Estimates for ideal, clean interfaces

{"formula": "orthorhombic Ta5B6(010)/hexagonal BaAg5(11-21) stack", "xc": "ML-r2SCAN+rVV10", "work of separation W_sep [J/m²]": 2.93}
{"formula": "P42/mnm CoF2(101) on Fm-3m CrN(100)", "xc": "ML-r2SCAN+rVV10", "work of separation W_sep [J/m²]": 1.69}
{"formula": "cubic Sc3InN(110)/cubic ScAuSn(100) stack", "xc": "ML-r2SCAN+rVV10", "remark": "this method failed a lab check: work of separation", "work of separation W_sep [J/m²]": 2.21}
{"formula": "cubic AuZn(111)/CsCl-type TiRe(100) stack", "xc": "ML-r2SCAN+rVV10", "work of separation W_sep [J/m²]": 3.54}